Estimates for ideal, clean interfaces

estimated r2SCAN+rVV10 run on orthorhombic V2C(010)/trigonal Ni2In3(0001) junction finished: work of interfacial separation = 2.6 J m⁻²
estimated r2SCAN+rVV10 run on hexagonal Ti5Si3(10-11)/tetragonal Mo2B(101) junction finished: work of interfacial separation = 5.1 J m⁻²
estimated r2SCAN+rVV10 run on hexagonal Ti(0001)/cubic Mo3Ge(100) junction finished: work of interfacial separation = 5.1 J m⁻²
estimated r2SCAN+rVV10 run on rhombohedral AgScO2(0001)/orthorhombic Si2N2O(100) junction finished: work of interfacial separation = 1.4 J m⁻²
estimated r2SCAN+rVV10 run on tetragonal V3S(110)/tetragonal YSi2(101) junction finished: work of interfacial separation = 2.4 J m⁻²
estimated r2SCAN+rVV10 run on orthorhombic Pd7Se4(100)/tetragonal Fe2B(001) junction finished: work of interfacial separation = 2.9 J m⁻²
estimated r2SCAN+rVV10 run on monoclinic BiO2(111)/tetragonal ZnCN2(110) junction finished: work of interfacial separation = 0.8 J m⁻²
estimated r2SCAN+rVV10 run on cubic Al(110)/hexagonal MoSe2(0001) junction (remark: this method failed a lab check: work of separation) finished: work of interfacial separation = 0.5 J m⁻²
estimated r2SCAN+rVV10 run on Cmcm YGe3(010) on I4/mcm Mo2B(001) finished: work of interfacial separation = 4.6 J m⁻²
estimated r2SCAN+rVV10 run on TaN(10-11) (P-6m2)/orthorhombic Bi2S3(100) junction (remark: this method failed a lab check: work of separation) finished: work of interfacial separation = 2.7 J m⁻²
estimated r2SCAN+rVV10 run on cubic Ir(111)/hexagonal La(0001) junction finished: work of interfacial separation = 4.4 J m⁻²
estimated r2SCAN+rVV10 run on cubic TiN(100)/cubic PrMg(111) junction finished: work of interfacial separation = 1.6 J m⁻²
estimated r2SCAN+rVV10 run on tetragonal CoPt(100)/rhombohedral La4Ti3O12(0001) junction (remark: this method failed a lab check: work of separation) finished: work of interfacial separation = 1.4 J m⁻²
estimated r2SCAN+rVV10 run on P4/nmm Ta2Se(001) on Pm-3m TmIn3(111) finished: work of interfacial separation = 0.7 J m⁻²
estimated r2SCAN+rVV10 run on orthorhombic VB(010)/orthorhombic Zn2SnO4(010) [spinel (110)] junction (remark: this method failed a lab check: work of separation) finished: work of interfacial separation = 4.2 J m⁻²
estimated r2SCAN+rVV10 run on tetragonal Pt3Ge(101)/hexagonal BeO(0001)A junction (remark: this method failed a lab check: work of separation) finished: work of interfacial separation = 1.3 J m⁻²
estimated r2SCAN+rVV10 run on tetragonal FePt(101)/orthorhombic BaGeO3(001) junction (remark: this method failed a lab check: work of separation) finished: work of interfacial separation = 0.8 J m⁻²
estimated r2SCAN+rVV10 run on P-3m1 Co2AlSi2(11-20) on Fd-3m HfMo2(110) finished: work of interfacial separation = 4.2 J m⁻²
estimated r2SCAN+rVV10 run on Re(0001)/OsB2(210) interface (remark: this method has passed no lab check, and failed one on pairs that react) finished: work of separation (WoS) = 4.3 J m⁻²
estimated r2SCAN+rVV10 run on hexagonal Ti3SiC2(0001)/hexagonal TaB2(10-12) junction finished: work of interfacial separation = 4.3 J m⁻²
estimated r2SCAN+rVV10 run on orthorhombic Fe3C(010)/cubic Au(111) junction finished: work of interfacial separation = 3.6 J m⁻²
estimated r2SCAN+rVV10 run on hexagonal Zn(0001)/orthorhombic BeAl2O4(010) junction (remark: this method failed a lab check: work of separation) finished: work of interfacial separation = 0.8 J m⁻²
estimated r2SCAN+rVV10 run on cubic Ac(100)/cubic Y2C3(100) junction finished: work of interfacial separation = 1.8 J m⁻²
estimated r2SCAN+rVV10 run on cubic Bi2Sn2O7(110)/cubic CdS(110) junction finished: work of interfacial separation = 0.5 J m⁻²
estimated r2SCAN+rVV10 run on tetragonal In(110)/cubic MgTe2(100) junction (remark: this method failed a lab check: work of separation) finished: work of interfacial separation = 0.6 J m⁻²
estimated r2SCAN+rVV10 run on hexagonal NbAu2(11-20)/orthorhombic LaAsTe(001) junction (remark: this method failed a lab check: work of separation) finished: work of interfacial separation = 1.9 J m⁻²
estimated r2SCAN+rVV10 run on hexagonal HfB2(10-11)/cubic Ti2C(110) junction finished: work of interfacial separation = 4.5 J m⁻²
estimated r2SCAN+rVV10 run on cubic Ti3AlN(100)/tetragonal AlInP2(100) [zincblende (110)] junction (remark: this method failed a lab check: work of separation) finished: work of interfacial separation = 1.8 J m⁻²
estimated r2SCAN+rVV10 run on orthorhombic Co2Si(100)/tetragonal ZrS(001) junction finished: work of interfacial separation = 3 J m⁻²
estimated r2SCAN+rVV10 run on Pn-3m Ag2O(110) on P-4m2 AlInAs2(100) [zincblende (110)] finished: work of interfacial separation = 1.9 J m⁻²
estimated r2SCAN+rVV10 run on Pd(001)/B-terminated NbB2(0001) interface (remark: this method has passed no lab check, and failed one on pairs that react) finished: work of separation (WoS) = 4.3 J m⁻²
estimated r2SCAN+rVV10 run on trigonal NiTe2(0001)/hexagonal InGaO3(0001) junction (remark: this method failed a lab check: work of separation) finished: work of interfacial separation = 0.3 J m⁻²